Estimated by a model fitted to DFT

monoclinic HfO2, Co at an interstitial site and the N interstitial side by side by estimated HSE06 => fixed-charge binding energy (q = +1) 1.23 eV
bixbyite In2O3, F interstitial as a nearest neighbour of a single O vacancy by ML-predicted HSE06 => binding energy (positive if they attract) (v_O(+2) + F_i(0) → v_O–F_i(+2)) 0.67 eV
cubic Sc2O3, extra, interstitial Cu atom beside a Cr interstitial by ML-HSE06 => Fermi-level-dependent binding energy at mid-gap 0.04 eV
alpha-quartz SiO2, extra Li atom between lattice sites as a nearest neighbour of Na at an interstitial site by ML-HSE06 => Fermi-level-dependent binding energy at mid-gap -1.1 eV
zinc-blende InP, C_In-V_In pair by ML-predicted HSE06 => binding energy (positive if they attract) (C_In(+1) + v_In(-3) → C_In–v_In(-2)) 1.26 eV
cubic Y2O3 (Ia-3), complex of B replacing an Y atom and a F_i interstitial by ML-HSE06 => neutral-state association energy 0.87 eV
zinc-blende GaP (F-43m), N_P-Zr_Ga complex by ML-estimated HSE06 => binding energy of the +1 complex 0.31 eV
wurtzite AlN (P63mc), interstitial H next to interstitial vanadium (V, which isn't a vacancy) by surrogate DFT-HSE06 => binding energy of the complex for EF at the CBM (isolated defects minus complex) 0.41 eV
germanium, Si substituting for Ge next to Sn at a Ge site by ML-predicted HSE06 => energy lowering upon pairing, Si_Ge(0) + Sn_Ge(0) → Si_Ge–Sn_Ge(0) 0.01 eV
c-Si, Nb_Si-V_Si pair by estimated HSE06 => fixed-charge binding energy for Nb_Si(+1) + v_Si(-1) → Nb_Si–v_Si(0) 2.04 eV
θ-Al2O3 (C2/m), Be on Al's site next to Mg on Al's site by estimated HSE06 => energy gain upon Be_Al(0) + Mg_Al(0) → Be_Al–Mg_Al(0) 0.62 eV
bulk hexagonal BN, Co_i defect and a single Ti atom replacing B side by side by ML-predicted HSE06 => binding energy (positive if they attract) (Fermi level at the conduction band's bottom) 1.24 eV
rutile TiO2, extra, interstitial F atom beside a Cu atom at an interstitial site by ML-predicted HSE06 => binding energy of the complex formed via Cu_i(0) + F_i(-1) → Cu_i–F_i(-1) 0.21 eV
fluorite CeO2, one As atom in place of a host Ce atom with As substituting for Ce as its nearest neighbour by ML-estimated HSE06 => complex binding energy with E_F at mid-gap 0.63 eV
wurtzite ZnO, Cu on the Zn site beside Cu replacing a Zn atom by ML-HSE06 => binding energy (positive if they attract) (between neutral defects) 0.19 eV
cubic GaAs, Li on Ga's site next to Sb on Ga's site by ML-HSE06 => binding energy (positive if they attract) (Li_Ga(-2) + Sb_Ga(+2) → Li_Ga–Sb_Ga(0)) 1.13 eV
Hf0.5Zr0.5O2 in hafnia's polar orthorhombic form, with Hf and Zr in alternate (001) planes, Ga substituting for Zr paired with S at an O site by surrogate HSE06 => binding energy with pair and constituents neutral 2 eV
rock-salt MgO, 1NN complex of Ti on the Mg sublattice with one Hf atom in place of a host Mg atom by estimated HSE06 => defect-pair binding energy for Hf_Mg(0) + Ti_Mg(0) + e⁻ → Hf_Mg–Ti_Mg(-1) 0.56 eV
bulk 2H-MoS2, complex of interstitial Mn and one Fe atom in an interstitial position at nearest-neighbour separation by ML-HSE06 => association energy for Fe_i(0) + Mn_i(0) → Fe_i–Mn_i(0) 0.47 eV
zircon, ZrSiO4, Mo_Zr-V_O complex by ML-estimated HSE06 => binding energy (attraction positive) for Mo_Zr(+1) + v_O(+2) → Mo_Zr–v_O(+3) -0.33 eV
beta-Ga2O3 (C2/m), Cl_O-Li_Ga complex by ML-HSE06 => complex binding energy with E_F at the conduction band's bottom 1.67 eV
quartz-type GeO2, nearest-neighbor pair of Zr substituting for Ge and substitutional K on the Ge sublattice by estimated HSE06 => binding energy when E_F lies at the host's own trapped hole's level 0.5 eV
4H-SiC (P63mc), Sb-on-C substitution next to the C monovacancy by ML-HSE06 => defect-pair binding energy for Sb_C(+1) + v_C(-1) → Sb_C–v_C(0) 2.44 eV
cubic diamond (C), vacancy of C next to interstitial F by ML-HSE06 => fixed-charge binding energy (q = +1) 5.55 eV